Approximate values from a learned model:

crystal & space group & functional & predicted E$_{gap}$ [eV] \\
\hline
ZnNiTi2O6 & C2/c & ML-HSE & 4.39 \\
Ca$_3$Zn$_2$P$_4$PdPt & P3m1, #156 & ML-HSE & 0.00 \\
Mn$_2$Fe$_{13}$B$_7$ & I4/mmm, #139 & ML-HSE & 0.00 \\
NaBaP & P4/nmm, #129 & ML-HSE & 1.46 \\
CsNaCdCl$_4$ & P2$_1$/m, #11 & ML-HSE & 5.15 \\
BiIn$_{2}$PaUCeCl$_{12}$ & Cc & ML-HSE & 1.91 \\
La3TlSe6 & Cmc21 & ML-HSE & 1.70 \\
Pb$_7$SeBr$_{12}$ & R-3, #148 & ML-HSE & 3.00 \\
C$_9$H$_{12}$N$_4$O & P-1, #2 & ML-HSE & 4.22 \\
Ti$_{22}$H$_{13}$FSe$_2$ & P-1, #2 & ML-HSE & 0.00 \\
Nb$_3$Co$_3$Sb$_4$ & I-43d, #220 & ML-HSE & 0.88 \\
Cs$_2$ScRe(CN)$_6$ & Fm-3m, #225 & ML-DD-r²SCANH with spin-orbit coupling & 4.25 \\
K3Ce3ThSe8 & R-3m & ML-HSE & 2.79 \\
Li5PSe4Cl2 & Amm2 & ML-HSE & 2.62 \\
BeGaSiF$_7$ & R-3m, #166 & ML-HSE & 6.50 \\
TlVO$_3$ & Pma2, #28 & ML-HSE & 3.86 \\
Sc$_2$OsPb & P4/mmm, #123 & ML-HSE & 0.00 \\
NaLiAg2Bi2 & P-3m1 & ML-HSE & 0.00 \\
BaMgZnV$_2$O$_8$ & Iba2, #45 & ML-DD-RSH-CAM with spin-orbit coupling & 6.62 \\
Li2Mg6(CO3)7 & P-62c & ML-HSE & 6.68 \\
MgPb$_2$Se$_4$ & C2/m, #12 & ML-HSE & 0.87 \\
Zn3Ga6Sn3As4P8 & Cmc21 & ML-HSE & 1.48 \\
AgCuAt4 & P21/c & ML-HSE & 0.63 \\
K$_2$PaBr$_6$ & C222$_1$, #20 & ML-HSE & 3.26 \\
Ga$_2$Ge$_2$SeS & R3m, #160 & ML-HSE & 1.16 \\
NaAl$_3$SnP$_4$ & Pbam, #55 & ML-HSE & 1.60 \\
KNaNb$_2$Te$_2$O$_{12}$ & P-3m1, #164 & ML-HSE & 3.75 \\
Ag2GeSiSe3S & Cm & ML-G0W0 with spin-orbit coupling & 1.45 \\
AuTaSe & P4/nmm, #129 & ML-HSE & 0.00 \\
Rb$_2$Ca$_2$VAgP$_2$S$_{10}$ & P-1, #2 & ML-HSE & 2.39 \\
FeH$_{16}$C$_{24}$N$_7$O$_{12}$ & P2$_1$, #4 & ML-HSE & 2.93 \\
PtGeSe$_3$ & Pbam, #55 & ML-HSE & 1.55 \\